Neural-network predictions for real and hypothetical materials.

Calculations on Al(111) on top of orthorhombic perovskite-structured CaTiO$_3$(100) with ML-r2SCAN+rVV10 (remark: this method failed a lab check) yield a work of separation of 1.17 J/m².
Calculations on the Ge–Si exchange defect in GeSi$_2$O$_2$ (C2, monoclinic) (charge: 0) with ML-r²SCAN yield a formation energy of a pair of neighbouring anti-site defects of 0.41 eV.
With ML-r²SCAN, we obtain for Li$_2$Mg$_4$H$_3$Pd$_6$Au (R-3m, rhombohedral) a Drude plasma frequency of 5.33 eV.
With ML-r2SCAN+U, we obtain for YLa$_3$SiB$_2$O$_{10}$ (P2$_1$/c, monoclinic) a valence-band hole effective mass of 4.6 m_0.
With ML-r2SCAN+rVV10, we obtain for a film of TaC(100) on ZnPdF$_6$(01-12) (remark: this method failed a lab check) a work of separation of 2.80 J/m².
With ML-HSE06+SOC, we obtain for the interface of In$_{0.125}$Al$_{0.125}$Ga$_{0.75}$N with InAlN (In content 31.25%), coherently strained to (0001)-oriented AlN (remark: this method failed a lab check) a valence band step from In$_{0.3125}$Al$_{0.6875}$N to In$_{0.125}$Al$_{0.125}$Ga$_{0.75}$N of 0.07 eV.
With ML-r²SCAN, we obtain for crystalline SrHf on amorphous ZrO2 (remark: a learned potential made the glass) an unrelaxed W$_{ad}$ of 3.74 J/m².
With ML-r2SCAN+rVV10, we obtain for a film of Ho(10-10) on BaTe(100) (remark: this method failed a lab check) a work of separation of 0.88 J/m².